Q: What does ML-DFT-r2SCAN give for BaGe₄Si₁₄ (Pnma, no. 62)?
A: The static dielectric constant κ is 15.3.

Task: estimate the ML-DFT-r2SCAN result for Ba₃In₂Lu₂O₉ (R32, no. 155).
Answer: static dielectric constant κ 24.5